Machine-learning estimates, not calculations

formula; functional; remark; work of separation [J/m^2]
Ni (111) on rutile-type SiO2 (100); ML-r²SCAN+rVV10; this method failed a lab check: a work of adhesion's change between two substrates; 0.59